ML-r2SCAN predicts that the neutral point defect Vac(Mg) in Mg₅Se₁₆Zn₃ [R3̄] (Mg-rich growth conditions) has a ΔE_f of 4.31 eV. ML-r2SCAN gives RhZn [Pm-3m] (remark: without LO-TO splitting) a highest optical phonon frequency at Γ of 207 1/cm.